ML-DFT (r2SCAN) predicts that Cu3 La6 Pd1 (P2_1/m, #11) has a shear modulus of elasticity of 12 GPa.
ML-r²SCAN+rVV10 gives InSe monolayer contacted by Os (10-10) a work of separation without relaxation of 3.6 J m⁻².
ML-DFT (r2SCAN) gives La in the Ni matrix (T = 550 K) a Gibbs free energy of grain boundary segregation of -2.2 eV.
ML-r²SCAN+rVV10 predicts that a-Si0.7P0.15Ge0.1K0.05O2 (remark: a learned potential made the glass) has an E of 55 GPa.